compound  space group  method  D_calc [g/cm^3]
MoRuWO6  #113  ML-r²SCAN+U  7.96
Sc2TaRh3  #65  ML-DFT (r2SCAN)  9.8